Th4Cr5P6 [P4/nmm] was studied in ML-r²SCAN, where its predicted energy gap including spin-orbit interaction equals 0.0 eV.